Machine-learning estimates, not calculations

Formula & Symmetry & System & Theory & Result \\
\hline
A-type lanthanum sesquioxide & - & Na-F pair (Na$_{\mathrm{i}}$–F$_{\mathrm{O}}$) & surrogate HSE06 & binding energy of the complex for neutral defects (positive means attraction) 0.53 eV \\
diamond cubic Si & Fd-3m & interstitial F next to interstitial Si & ML-HSE06 & binding energy of the complex for F$_{\mathrm{i}}$[+] + Si$_{\mathrm{i}}$[0] ⇌ (F$_{\mathrm{i}}$–Si$_{\mathrm{i}}$)[+] (positive means attraction) 1.98 eV \\